{"formula": "Si0.78125Ge0.125Sn0.09375/ZnSe0.75Te0.25 on Si0.15625Ge0.84375(001)", "xc": "ML-HSE06 + spin-orbit coupling", "remark": "this method failed a lab check", "conduction band offset ΔEc (positive if lower in Si0.78125Ge0.125Sn0.09375) [eV]": 0.39}
{"formula": "Pb2CO4(110) slab", "sg": "Pbam, no. 55", "xc": "ML-r²SCAN+rVV10", "E_vac − E_VBM [eV]": 5.24}
{"formula": "CsInP2S7(10-1) slab", "sg": "C2, no. 5", "case": "from the bulk band edges", "xc": "ML-r²SCAN+rVV10", "E_vac − E_VBM [eV]": 6.12}
{"formula": "Th2Mn3Nb9S16", "sg": "Pc", "xc": "ML-DFT-HSE06", "estimated band gap [eV]": 0.52}
{"formula": "InSbTeSe", "sg": "P-1", "xc": "ML-DFT-HSE06", "estimated band gap [eV]": 0.18}
{"formula": "Tc3Ni/amorphous HfO2 stack", "xc": "ML-DFT-r2SCAN", "remark": "a learned potential made the glass; this method failed a lab check", "effective work function of the metal on the dielectric [eV]": 4.17}
{"formula": "interface between NiAl(110) and calcite-type MgCO3(10−14)", "xc": "ML-r²SCAN+rVV10", "remark": "this method failed a lab check", "work of separation W_sep [J/m^2]": 0.41}
{"formula": "Ce2O2Te", "sg": "I4/mmm", "xc": "ML-DFT-r2SCAN", "E_form [eV atom⁻¹]": -3.25}
{"formula": "SrBeF4", "sg": "I41/a, no. 88", "xc": "ML-DFT-r2SCAN", "lattice contribution to the thermal conductivity at 300 K (directional average, single isotope per element, r2SCAN + BTE) [W/(m K)]": 3.3}
{"formula": "perovskite PrGaO3", "case": "Si atom occupying a Ga lattice site", "xc": "ML-DFT-HSE06", "remark": "further charges may be stable; 4f levels left out", "(0/+1) charge transition level above the VBM [eV]": 5.52}
{"formula": "ordered Ba0.125Sr0.375Ca0.5N", "sg": "P1, no. 1", "xc": "ML-DFT-r2SCAN", "estimated band gap [eV]": 0.58}
{"formula": "BaY2Rh3Ir3", "sg": "P-3m1", "case": "(0001) surface", "xc": "ML-DFT-r2SCAN", "surface formation energy [J/m^2]": 0.65}
{"formula": "ScPt contact to InAlP2(110)", "xc": "ML-DFT-r2SCAN", "γ_int [J/m^2]": 0.19}
{"formula": "Sr0.5Pb0.5Zr0.75Hf0.25O3/SrZr0.25Hf0.75O3 on PbSnO3(001)", "xc": "an ML model of a dielectric-dependent hybrid + spin-orbit coupling", "remark": "this method failed a lab check", "conduction band offset ΔEc (positive if lower in Sr0.5Pb0.5Zr0.75Hf0.25O3) [eV]": 0.77}
{"formula": "PaPb3(110) slab", "sg": "Pm-3m, no. 221", "xc": "ML-DFT-r2SCAN", "work function Φ [eV]": 3.83}
{"formula": "PrThCo4", "sg": "Pmmm", "xc": "ML-DFT-r2SCAN", "plasma frequency [eV]": 2.05}
{"formula": "Bi7As3O18", "sg": "P1", "xc": "ML-DFT-r2SCAN", "electron effective mass m* [mₑ]": 0.90}
{"formula": "Ca4Sb2O(001) [I4/mmm] on Si3Ge(112) [P-4m2] [diamond structure (110)]", "xc": "ML-r²SCAN+rVV10 with HSE06 band edges", "valence band offset ΔEv (positive if lower in Si3Ge) [eV]": -0.37}
{"formula": "Rb3At3Pd2SeCl14", "sg": "P1, no. 1", "xc": "ML-r²SCAN+rVV10", "hole effective mass mh* [mₑ]": 3.7}
{"formula": "CoNi7", "sg": "P21/m, no. 11", "xc": "ML-DFT-r2SCAN", "bulk modulus B [GPa]": 221}
{"formula": "Ca2PdSn(SO4)6", "sg": "R3", "xc": "ML-G0W0 with spin-orbit coupling", "estimated band gap [eV]": 4.06}
{"formula": "Ce(AuO4)2·4H2O", "sg": "Fddd", "xc": "ML-r²SCAN and r²SCAN+rVV10", "εs": 9.1}
{"formula": "Eu4Tl7CoI4O16", "sg": "P-1, no. 2", "xc": "ML-DFT-r2SCAN", "hole effective mass mh* [mₑ]": 2.40}
{"formula": "Co7NiSi16", "sg": "Fm-3m", "case": "(110) surface", "xc": "ML-DFT-r2SCAN", "meta-GGA (r2SCAN) adsorption energy for *F [eV]": -1.21}